Surrogate-model predictions for known or invented materials (not simulated directly).

According to ML-DFT-r2SCAN, MgScF5·2H2O (Imma) has an ε(0) of 6.7.
At the ML-r²SCAN, quasi-harmonic to first order level, Rb2Na3Tl4Ir3F18 (Fm-3m) shows a mean linear thermal expansion coefficient at 300 K from r2SCAN of 29.6 10⁻⁶/K.
At the ML-PBEsol+U level, EuTmCuSe3 (Cmcm) (remark: without LO-TO splitting) shows a top zone-centre optical mode of 195 cm⁻¹.
At the ML-DFT-r2SCAN level, CsNdO2 (R-3m) shows an enthalpy of formation of -2.76 eV atom⁻¹.
At the ML-r²SCAN with hybrid band edges level, the amorphous HfxSi1−xO2 (x = 0.9)/InGaP2 interface (remark: a learned potential made the glass; this method failed a lab check) shows a conduction band discontinuity (insulator minus the semiconductor) of 2.18 eV.
At the ML-r²SCAN+U and HSE06 level, TiNiO3 (P63/mmc) shows an ε(0) of 53.4.
According to ML-r²SCAN+rVV10, C15H11NO3 (P1) has a hole eff. mass of 8.3 m0.
At the ML-DD-RSH-CAM level, carbon on the oxygen site in Au2O3 (gold(III) oxide) (Fdd2) (remark: further charges may be stable) shows an ε(-1/0) − Ev of 2.28 eV.
According to an ML model of a learned potential, amorphous Se35Si30Te35 has a density of 3.75 g/cm³.
According to an ML model of a dielectric-dependent hybrid+SOC, a SrxPb1−xHfO3 (x = 0.5)/KTaxNb1−xO3 (x = 0.5) heterostructure on NaTaO3(001) (remark: this method failed a lab check) has a valence band discontinuity ΔEv (positive if higher in the first layer) of 1.16 eV.
According to ML-DFT-r2SCAN, La3Rh4Ga2 (C2/m) has a modulus of rigidity (G) of 22.1 GPa.
According to ML-DFT-r2SCAN, the (101) surface of RaIn2SnN4 (I-42m) has a valence band maximum below the vacuum level of 3.27 eV.
According to ML-r²SCAN+rVV10, amorphous Si46Al40Y14 oxide (remark: a learned potential made the glass) has an energy of formation of -3.18 eV atom⁻¹.
At the ML-DD-RSH-CAM level, gold on the magnesium site in Mg3TeSe2 (Cc) (remark: further charges may be stable) shows an ε(-1/0) − Ev of 1.76 eV.
According to ML-DFT-r2SCAN, Sc6SiTe3As2 (C2/m) has a modulus of rigidity (G) of 50 GPa.
According to ML-r²SCAN+rVV10 with HSE06 band edges, F-43m ZnSe(110) on P63/mmc AgCoO2(0001) has a valence band discontinuity ΔEv (positive if higher in the film) of -0.48 eV.
At the ML-DFT-r2SCAN level, ScIr on ZnO(10-10) shows an interface energy of -1.84 J/m2.
According to ML-r²SCAN+rVV10 with HSE06 band edges, P6/mmm ThNi2(0001) on P63mc AlN(10-10) (remark: this method failed a lab check) has a Schottky barrier height for electrons of 3.08 eV.
At the ML-DFT-r2SCAN level, a (100)-oriented surface of P4O6 (phosphorus trioxide) (I-43m) (from the bulk band edges) shows a valence band maximum below the vacuum level of 6.68 eV.
At the ML-DFT-r2SCAN level, a neutral Zr vacancy in La6ZrO12 (R-3) (Zr-rich) shows an E_form of 12.89 eV.
At the ML-DFT-r2SCAN level, the (40-41) surface of MgMo5O8 (R3) shows a surface energy of 1.60 J/m2.
According to ML-DFT-r2SCAN, Gd12Hf3Zn47 (P4/nmm) has an estimated energy gap of 0.00 eV.
At the ML-r²SCAN+rVV10 with HSE06 band edges level, P21/c Co2Al9(001) on I4/mmm Ba2HfS4(001) (remark: this method failed a lab check) shows a Schottky barrier height for electrons of -0.71 eV.
At the ML-r²SCAN+U+rVV10 level, the (100) surface of Fr3CoBr5 (I4/mcm) (from the bulk band edges) shows a valence band maximum below the vacuum level of 5.87 eV.